ML-r2SCAN gives MoNa₆O₁₆Rh₂Sc₄Sn (P1̄, triclinic) a compression modulus of 121 GPa.

ML-r2SCAN gives LaAg4Zn (Imm2) a compression modulus of 83 GPa.

ML-r2SCAN+U+rVV10 gives Fe₃GeO₁₂Rh₃Zn₂ (P2₁3, cubic) a compression modulus of 195 GPa.

ML-r2SCAN gives Pd₃SSc₄ (R3̄m, rhombohedral) a compression modulus of 108 GPa.

ML-r2SCAN predicts that Al₄CLaNb₅Ni₂Pt (Imma, orthorhombic) has a compression modulus of 161 GPa.

ML-r2SCAN gives Cu₄NiS₈ (F4̄3m, cubic) a compression modulus of 77 GPa.

ML-r2SCAN predicts that AuGePd₅ (P4/mmm, tetragonal) has a compression modulus of 165 GPa.

ML-r2SCAN+rVV10 predicts that C₈H₁₂CdN₁₀O₂ (Cc, monoclinic) has a compression modulus of 18.6 GPa.

ML-r2SCAN gives Y2Ir2Si (I4/mmm) a compression modulus of 133 GPa.

ML-r2SCAN predicts that Pt3In4Ge2 (P-62m) has a compression modulus of 113 GPa.

ML-r2SCAN predicts that Mg3Al2GaPd3 (Pmn21) has a compression modulus of 95 GPa.

ML-r2SCAN predicts that GaGeN₃Zn (P1̄, triclinic) has a compression modulus of 184 GPa.

ML-r2SCAN gives Hf₂Pd₄Zn (P4₂/mnm, tetragonal) a compression modulus of 168 GPa.

ML-r2SCAN gives O₁₂Sb₂W₃ (P1̄, triclinic) a compression modulus of 46.3 GPa.

ML-r2SCAN gives CoGa₂Sc₃ (P4/mmm, tetragonal) a compression modulus of 91 GPa.

ML-r2SCAN predicts that Ge₃Os₂ (P4̄c2, tetragonal) has a compression modulus of 197 GPa.